Estimates for ideal, clean interfaces

Compound, Functional, Remark, Work of separation W_sep [J m-2]
I4/mcm Ta2Ni(110) on I41md NbAs(001), ML-estimated r2SCAN+rVV10, -, 4.94
Pm-3m VTc(110) on P-1 In4Sn3O12(01-1), ML-estimated r2SCAN+rVV10, this method failed a lab check: work of separation, 2.93
trigonal La2O3(01-11) covered by hexagonal MoTe2(0001), ML-estimated r2SCAN+rVV10, -, 0.36
CuAlS2(101) covered by NbIr3(110), ML-estimated r2SCAN+rVV10, this method failed a lab check: work of separation, 2.29
Sr2ZnN2(001) covered by rock-salt NbN(100), ML-estimated r2SCAN+rVV10, this method failed a lab check: work of separation, 1.03
PaN(100) covered by Ti3Se4(11-20), ML-estimated r2SCAN+rVV10, -, 1.3
LaCuOS(001) covered by NiSi2(110), ML-estimated r2SCAN+rVV10, this method failed a lab check: work of separation, 1.52
SrGa4(112) covered by TiC(100), ML-estimated r2SCAN+rVV10, -, 1.8
Sb2Te3(0001) covered by RbSmO2(0001), ML-estimated r2SCAN+rVV10, -, 0.32
Y(0001) on Ti-ended Ti2GaC(0001) (211 MAX structure), ML-estimated r2SCAN+rVV10, "this method has passed no lab check, and failed one on pairs that react", 3.02
Cu(111) covered by Ga(100), ML-estimated r2SCAN+rVV10, -, 2.53
Fm-3m Au(100) on R32 Ni3S2(10-11), ML-estimated r2SCAN+rVV10, -, 1.62
ScAl3N4(010) [wurtzite (11-20)] covered by MnSb(10-10), ML-estimated r2SCAN+rVV10, this method failed a lab check: work of separation, 1.06
Ti3AlN(110) covered by Ru2B3(10-10), ML-estimated r2SCAN+rVV10, -, 5.6
ZrSi2(001) covered by AuSn(0001), ML-estimated r2SCAN+rVV10, -, 2.11
FeRh(110) covered by MgPd(111), ML-estimated r2SCAN+rVV10, -, 2.97
V3Ge(110) covered by ZrW2(111), ML-estimated r2SCAN+rVV10, -, 5.82
PdCu3(100) covered by Zr(0001), ML-estimated r2SCAN+rVV10, -, 4.12
TiB2(10-12) covered by Ti2AlC(0001), ML-estimated r2SCAN+rVV10, -, 4.72
Fd-3m NdPt2(110) on Pn-3m SiC2N4(110), ML-estimated r2SCAN+rVV10, this method failed a lab check: work of separation, 1.02
MgO2H2(0001) covered by MnPt(101), ML-estimated r2SCAN+rVV10, this method failed a lab check: work of separation, 0.48
LaPd3(100) covered by ThP(100), ML-estimated r2SCAN+rVV10, -, 2.99
W(110)–Sr-terminated orthorhombic perovskite-type SrZrO3(010) interface, ML-estimated r2SCAN+rVV10, this method failed a lab check: a work of adhesion's change between two substrates, 1.25
Rb2S3(010) covered by HfSi2(001), ML-estimated r2SCAN+rVV10, this method failed a lab check: work of separation, 1.47